Surrogate-model predictions

| formula | theory | remark | interfacial work of separation [J/m^2] |
|---|---|---|---|
| cubic Ir (111) deposited on bcc Li (110) | ML-predicted r2SCAN+rVV10 | - | 3.21 |
| hexagonal Ti (0001) deposited on orthorhombic PdSi (111) | ML-predicted r2SCAN+rVV10 | - | 4.29 |
| cubic Na2S (111) deposited on tetragonal BiOI (001) | ML-predicted r2SCAN+rVV10 | - | 0.26 |
| orthorhombic YFeO3 (001) deposited on cubic ZnS (110) | ML-predicted r2SCAN+rVV10 | - | 1.3 |
| fcc Co (110) deposited on cubic V3Sb (100) | ML-predicted r2SCAN+rVV10 | - | 4.52 |
| cubic CoSi (100) deposited on tetragonal NbAs (001) | ML-predicted r2SCAN+rVV10 | - | 4.17 |
| monoclinic ZrSe3 (101) deposited on trigonal SrMg2As2 (0001) | ML-predicted r2SCAN+rVV10 | - | 0.49 |
| Pm-3m TmMg(100) on P63/mmc Tb(10-10) | ML-predicted r2SCAN+rVV10 | - | 2.29 |
| orthorhombic NiGe (001) deposited on orthorhombic PbO (100) | ML-predicted r2SCAN+rVV10 | this method failed a lab check: work of separation | 0.49 |
| tetragonal Mo5Si3 (110) deposited on C40 TaGe2 (10-10) | ML-predicted r2SCAN+rVV10 | - | 3.53 |
| WC-type MoP (0001) deposited on cubic RbCl (100) | ML-predicted r2SCAN+rVV10 | this method failed a lab check: work of separation | 0.51 |
| hexagonal Ta4AlC3 (0001) deposited on rhombohedral RbDyO2 (0001) | ML-predicted r2SCAN+rVV10 | this method failed a lab check: work of separation | 0.48 |
| tetragonal CrO2 (100) deposited on hexagonal NbSe2 (0001) | ML-predicted r2SCAN+rVV10 | - | 0.73 |
| bcc Cr (110) deposited on hexagonal V2AlC (0001) | ML-predicted r2SCAN+rVV10 | - | 4.88 |
| R-3m Ti5Al2C3(0001) on Cmcm HfTe5(010) | ML-predicted r2SCAN+rVV10 | - | 2.29 |
| tetragonal BiOF (001) deposited on rock-salt NdN (100) | ML-predicted r2SCAN+rVV10 | - | 1.3 |
| rock-salt TbAs (100) deposited on hexagonal Hf (10-10) | ML-predicted r2SCAN+rVV10 | - | 2.43 |
| cubic AcH2 (111) deposited on cubic FeNi3 (111) | ML-predicted r2SCAN+rVV10 | - | 2.41 |
| orthorhombic LaRh (001) deposited on monoclinic ZrTe3 (001) | ML-predicted r2SCAN+rVV10 | - | 1.59 |
| Cmcm TaB(001) on P4/nmm BaHfN2(001) | ML-predicted r2SCAN+rVV10 | this method failed a lab check: work of separation | 2.01 |
| monoclinic TaSb2 (001) deposited on fcc Au (111) | ML-predicted r2SCAN+rVV10 | - | 2.6 |
| L12 Ni3Si (111) deposited on fcc Pt (110) | ML-predicted r2SCAN+rVV10 | - | 4.1 |
| bcc W (110) deposited on monoclinic LuTaO4 (010) | ML-predicted r2SCAN+rVV10 | this method failed a lab check: work of separation | 1.15 |
| WC-type MoP (10-10) deposited on hexagonal YCuO2 (10-10) | ML-predicted r2SCAN+rVV10 | this method failed a lab check: work of separation | 0.93 |
| mullite-type Bi2Al4O9 (010) deposited on half-Heusler YNiSb (110) | ML-predicted r2SCAN+rVV10 | - | 0.87 |
| CoAl (110)/LaPO4 (010) interface | ML-predicted r2SCAN+rVV10 | this method failed a lab check: a work of adhesion's change between two substrates | 0.56 |
| cubic Mo3Si (110) deposited on hexagonal Mg (0001) | ML-predicted r2SCAN+rVV10 | - | 2.57 |
| hexagonal PtSb (10-10) deposited on C15 MgCu2 (110) | ML-predicted r2SCAN+rVV10 | - | 2.1 |
| D03 LaMg3 (111) deposited on cubic YIr2 (111) | ML-predicted r2SCAN+rVV10 | - | 3.78 |
| tetragonal FePt (100) deposited on monoclinic Pd7Se2 (10-1) | ML-predicted r2SCAN+rVV10 | - | 3.44 |
| Fm-3m TbAs(100) on Pmna PdP2O6(010) | ML-predicted r2SCAN+rVV10 | this method failed a lab check: work of separation | 1.01 |
| cubic ZrRu (111) deposited on rhombohedral PtTe (0001) | ML-predicted r2SCAN+rVV10 | - | 2.45 |